Rough figures, taken from calculations and perturbed at random.

For the segregation energy E_seg from the Si0.5Ge0.5 interior of interstitial lithium at the interface of Si0.5Ge0.5 grown on (110)-oriented silicon (1.19×10¹⁴ per cm²) (remark: the alloy is an ordered stand-in), approximate HSE06 hybrid DFT yields about 0.0 eV.
Method: approximate r2SCAN meta-GGA; property: (0/1-) acceptor level above the valence band; structure: a pair made of a C substitutional on Si and a B substitutional on Si (C_Si–B_Si) in alpha-quartz SiO2 (P3221); value: 2.59 eV.
Result for Cu2GeSe3(010) on a GaP(110) substrate, approximate r²SCAN+rVV10 with HSE06 band edges level, conduction band offset (Cu2GeSe3 relative to GaP): -1.2 eV.
In the approximate r²SCAN+rVV10 description of the Bi(01-12)/ML WSi2N4 junction, the unrelaxed work of adhesion is 0.2 J/m^2.
[approximate r²SCAN with HSE06 band edges] The Schottky barrier to the conduction band for an In contact to InAlP2(001) (remark: this method failed a lab check: a barrier's change between two contacts on one III–V crystal; this method failed a lab check: a barrier's change between two nitrides or other such compounds on Si or Ge) is 1.6 eV.
The approximate r²SCAN+rVV10 with HSE06 band edges data give the valence band offset (PtGeSe relative to SrZrO3) for PtGeSe(010) on an orthorhombic SrZrO3(010) substrate as about 1.0 eV.
For a system consisting of a pair made of an O-site vacancy and an In substitutional on Ga (V_O–In_Ga) in beta-Ga2O3, the approximate HSE06 hybrid DFT metastable (1+/0) donor level above the valence band is 2.34 eV.
In approximate r2SCAN meta-GGA, the energy to move the dopant from the main interface site to the Si site in the third atomic layer of Si0.25Ge0.75 associated with the Ge/Si0.25Ge0.75(001) heterojunction with an interfacial Ge or Si atom replaced by Zn (1.59×10¹⁴ per cm²) (remark: the alloy is an ordered stand-in) is about 0.1 eV.
According to approximate r2SCAN meta-GGA, the segregation energy at the most favourable site for silver in cobalt at 900 K equals -1.2 eV.
System: a vertical MgI2/YOBr heterostructure of monolayers (remark: this method failed a lab check: barrier for holes); functional: approximate r²SCAN+rVV10 with HSE06 band edges; valence band offset (YOBr relative to MgI2): about -1.26 eV.
System: a pair made of an Al-site vacancy and a Mg substitutional on Al (V_Al–Mg_Al) in 2H-AlN (remark: Mg_Al–v_Al can rearrange into a lower defect; v_Al can rearrange into a lower defect); functional: approximate r2SCAN meta-GGA; complex binding energy (energy released on pairing) for (Mg_Al-V_Al)^1- formed from Mg_Al^1- + V_Al^0: about -0.19 eV.
The short answer is that the approximate r2SCAN meta-GGA segregation energy at the most favourable site for rhenium in cobalt at 450 K is about -0.58 eV.
For reference, the approximate r2SCAN meta-GGA relative energy when substituting for Si in the bulk-like region of Si (main interface site = 0) for C replacing Ge or Si at the interface between Ge and the Si(110) substrate (1.59×10¹⁴ per cm²) is 0.07 eV.
The approximate r²SCAN+rVV10 with HSE06 band edges conduction band offset (Ca2AsI relative to ThCl4) for R-3m Ca2AsI(0001) on I41/amd ThCl4(100) is 0.64 eV.
What does approximate HSE06 hybrid DFT give for the metastable (2-/3-) triple acceptor level below the conduction band of a pair made of an O interstitial and an O substitutional on N (O_i–O_N) in β-Si3N4? about 0.7 eV.
Note on Zn migration by the interstitial mechanism in Al2O3 (C2/m, θ-phase, charge +2): upper-bound estimate of the three-dimensional migration energy barrier with approximate r2SCAN meta-GGA is about 2.4 eV.
In the approximate HSE06+SOC description of the Se impurity occupying Si site 4 in the amorphous Ti0.50Si0.50 contact film on Si (sample 6, neighbouring atoms: 6 Ti and 1 Si), the electron SBH shift is about 0.0 eV.
Result for a vertical GaTe/Bi2Te3 heterostructure of monolayers, approximate r²SCAN+rVV10 with HSE06 band edges level, conduction band offset (GaTe relative to Bi2Te3): 0.76 eV.
